Task: estimate the ML-r²SCAN result for Mo6 Pt1 (space group I4/mmm).
Answer: ε2^inter(1.25 eV) 50.9

Q: What does ML-r²SCAN give for Al1 Cd1 Cr4 Fe4 Ge2 (space group Pmc2₁)?
A: The ε2^inter(1.25 eV) is 30.7.

Q: What does ML-r²SCAN give for Ca1 Ge1 Ir2 Sr1 (space group P4/nmm)?
A: The ε2^inter(1.25 eV) is 22.2.

Task: estimate the ML-r²SCAN result for Ag2 Ba1 In2 (space group Pnma).
Answer: ε2^inter(1.25 eV) 27.6

Q: What does ML-r2SCAN+rVV10 give for Sc4GeP2S (space group Imma)?
A: The ε2^inter(1.25 eV) is 14.2.

Task: estimate the ML-r²SCAN result for Ga1 V4 Zn3 (space group Pmmm).
Answer: ε2^inter(1.25 eV) 20.1

Task: estimate the ML-r²SCAN result for Ag1 Sn1 Sr4 (space group C2/c).
Answer: ε2^inter(1.25 eV) 18.6

Q: What does ML-r2SCAN+rVV10 give for La3SnTe2 (space group P-3m1)?
A: The ε2^inter(1.25 eV) is 8.9.

Q: What does ML-r²SCAN give for Au1 Mg1 Pt1 Zr1 (space group F-43m)?
A: The ε2^inter(1.25 eV) is 11.1.

Q: What does ML-r²SCAN give for Al3 Ir1 Zr2 (space group Cm)?
A: The ε2^inter(1.25 eV) is 29.8.

Task: estimate the ML-r²SCAN result for P12 Ru4 Sr1 (space group Im-3).
Answer: ε2^inter(1.25 eV) 7.6

Task: estimate the ML-r²SCAN result for ScNi2Sn (space group I4/mmm).
Answer: ε2^inter(1.25 eV) 25.3

Q: What does ML-r²SCAN give for Ba5 Bi6 Rh2 Sb4 Si3 (space group P-4)?
A: The ε2^inter(1.25 eV) is 18.3.

Q: What does ML-r²SCAN give for Ca1 Fe4 N12 (space group Im-3)?
A: The ε2^inter(1.25 eV) is 10.1.

Task: estimate the ML-r²SCAN result for C1 Sc3 (space group Pnma).
Answer: ε2^inter(1.25 eV) 18.6

Task: estimate the ML-r²SCAN result for Co2 Cr1 Y4 Zn1 (space group F222).
Answer: ε2^inter(1.25 eV) 27.5

Q: What does ML-r²SCAN give for Tm3Y2Au4 (space group P-6)?
A: The ε2^inter(1.25 eV) is 29.5.

Q: What does ML-r²SCAN give for Ag1 Cu1 La1 Mg1 (space group R3m)?
A: The ε2^inter(1.25 eV) is 22.1.

Q: What does ML-r²SCAN give for B31 C1 Ti16 (space group P-6m2)?
A: The ε2^inter(1.25 eV) is 28.0.

Task: estimate the ML-r²SCAN result for N1 Ru2 Sr2 Zr2 (space group C2/m).
Answer: ε2^inter(1.25 eV) 19.7

Q: What does ML-r²SCAN give for Ca3 Pt1 Sb3 (space group C2/m)?
A: The ε2^inter(1.25 eV) is 12.1.

Q: What does ML-r²SCAN give for Bi2MgRh3P4 (space group P-4m2)?
A: The ε2^inter(1.25 eV) is 23.9.

Task: estimate the ML-r²SCAN result for Al9 Ir1 Ti2 (space group P4/mmm).
Answer: ε2^inter(1.25 eV) 32.8

Q: What does ML-r²SCAN give for Ni1 Si2 Y1 (space group Cmcm)?
A: The ε2^inter(1.25 eV) is 15.9.